Estimated by a model fitted to DFT

{"formula": "diamond", "case": "As on C's site next to interstitial Li", "xc": "ML-estimated HSE06", "association energy for As_C(+1) + Li_i(+1) → As_C–Li_i(+2) [eV]": -1}
{"formula": "monoclinic HfO2", "case": "C in place of one Hf atom paired with Na on the Hf site", "xc": "ML-predicted HSE06", "binding energy for all-neutral constituents [eV]": 1.86}
{"formula": "c-Si", "case": "interstitial C next to interstitial Cl", "xc": "ML-predicted HSE06", "neutral binding energy [eV]": 2.21}
{"formula": "monoclinic ZrO2", "case": "complex of a Ba atom occupying a Zr site and a C_O substitution", "xc": "ML-predicted HSE06", "defect-pair binding energy for Ba_Zr(0) + C_O(+6) → Ba_Zr–C_O(+6) [eV]": 1.64}
{"formula": "rutile TiO2", "case": "V_Ti vacancy beside a W atom occupying a Ti site", "xc": "surrogate HSE06", "binding energy (positive if they attract) (between neutral defects) [eV]": 3.58}
{"formula": "sapphire (Al2O3)", "case": "Cr interstitial next to substitutional Sn on the Al site", "xc": "surrogate HSE06", "stabilization energy of the pair in Sn_Al(-1) + Cr_i(0) → Sn_Al–Cr_i(-1) [eV]": 0.95}
{"formula": "wurtzite AlN", "case": "H_i-N_i pair", "xc": "ML-predicted HSE06", "binding energy (positive if they attract) (H_i(+1) + N_i(-1) → H_i–N_i(0)) [eV]": 2.5}
{"formula": "α-quartz SiO2", "case": "Al on Si's site next to Sc on Si's site", "xc": "ML-HSE06", "binding energy with pair and constituents neutral [eV]": 0.74}
{"formula": "bixbyite In2O3", "case": "Mo atom occupying an In site next to a W atom occupying an In site", "xc": "estimated HSE06", "binding energy in the neutral charge state [eV]": -0.29}
{"formula": "rutile GeO2", "case": "N at a site normally held by O adjacent to C substituting for O", "xc": "surrogate HSE06", "complex binding energy for total charge 0 [eV]": 1.42}
{"formula": "cuprite Cu2O", "case": "Hf substituting for Cu adjacent to a single Cl atom replacing O", "xc": "ML-estimated HSE06", "equilibrium binding energy at the conduction band's bottom [eV]": 0.38}
{"formula": "β-silicon nitride", "case": "P on the Si site paired with the vanadium interstitial", "xc": "ML-estimated DFT-HSE06", "binding energy (positive if they attract) (P_Si(+1) + vanadium_i(+2) → P_Si–vanadium_i(+3)) [eV]": -1.28}
{"formula": "romarchite (tin monoxide)", "case": "Y replacing Sn adjacent to a vanadium interstitial", "xc": "estimated HSE", "binding energy of the complex for EF at midgap (positive if bound) [eV]": -0.34}
{"formula": "MgO", "sg": "Fm-3m", "case": "Te in place of one O atom next to Zn at a Mg site", "xc": "estimated HSE06", "stabilization energy of the pair in Te_O(0) + Zn_Mg(0) → Te_O–Zn_Mg(0) [eV]": 0.79}
{"formula": "germanium", "case": "nearest-neighbour pair of one N atom in an interstitial position and Si substituting for Ge", "xc": "ML-HSE06", "binding energy evaluated at mid-gap [eV]": 0.49}
{"formula": "cubic BN", "case": "vacancy of N next to interstitial Cr", "xc": "ML-HSE06", "neutral binding energy [eV]": 5.02}
{"formula": "zinc-blende InP", "sg": "F-43m", "case": "nearest-neighbor pair of an iron atom at an interstitial site and a Fe_In substitution", "xc": "ML-predicted HSE06", "binding energy of the pair in charge state 0 [eV]": 0.82}
{"formula": "tetragonal SrTiO3", "sg": "I4/mcm", "case": "C interstitial in the first coordination shell of one Mg atom in place of a host Sr atom", "xc": "ML-HSE06", "binding energy (Fermi level at the conduction band's bottom) [eV]": 0.58}
{"formula": "rutile SnO2", "sg": "P42/mnm", "case": "B substituting for Sn directly beside an interstitial Be atom", "xc": "ML-estimated HSE06", "binding energy, neutral complex from neutral partners [eV]": 4.08}
{"formula": "zinc-blende GaAs", "case": "interstitial H atom as a nearest neighbour of an interstitial H atom", "xc": "surrogate HSE06", "binding energy (Fermi level at the valence band's top) [eV]": 0.08}
{"formula": "wurtzite GaN", "case": "S on N's site next to Y on Ga's site", "xc": "ML-predicted HSE06", "binding energy (positive if they attract) (S_N(+1) + Y_Ga(0) → S_N–Y_Ga(+1)) [eV]": -0.15}
{"formula": "fluorite CaF2", "case": "substitutional Sn on the Ca site with one Co atom in an interstitial position as its nearest neighbour", "xc": "ML-estimated HSE06", "binding energy of the pair in charge state +1 [eV]": 0.69}
{"formula": "HfZrO4", "sg": "Pc", "case": "Fe_Zr-Sr_Zr pair, an ordered alloy", "xc": "ML-predicted HSE06", "complex binding energy for total charge -1 [eV]": 0.79}
{"formula": "4H-SiC", "case": "F_C-Nb_C complex", "xc": "estimated HSE06", "binding energy for E_F pinned at mid-gap [eV]": 0.97}
{"formula": "β-Ga2O3", "case": "nearest-neighbor pair of a Ni interstitial and Cl on the O site", "xc": "ML-estimated HSE06", "pair binding energy (Cl_O(+1) + Ni_i(+1) → Cl_O–Ni_i(+2)) [eV]": -0.47}
{"formula": "2H-WS2", "sg": "P63/mmc", "case": "Sc on W's site next to interstitial Na", "xc": "surrogate HSE06", "binding energy (positive if they attract) (between neutral defects) [eV]": 1.86}
{"formula": "bixbyite Sc2O3", "case": "complex of lithium on the scandium site and a vacancy on the scandium site", "xc": "estimated HSE06", "binding energy in the neutral charge state [eV]": 1.59}
{"formula": "2H-WSe2", "sg": "P63/mmc", "case": "Ge_W-Ti_W complex", "xc": "estimated HSE06", "binding energy with the Fermi level at mid-gap [eV]": -0.25}
{"formula": "zinc-blende SiGe", "sg": "F-43m", "case": "1NN complex of B substituting for Si with the C-on-Ge substitution, an ordered alloy", "xc": "estimated HSE06", "binding energy in the neutral charge state [eV]": -0.48}
{"formula": "sphalerite (ZnS)", "case": "complex of copper at a zinc site and tungsten replacing a zinc atom", "xc": "surrogate HSE06", "binding energy of the pair in charge state 0 [eV]": 0.55}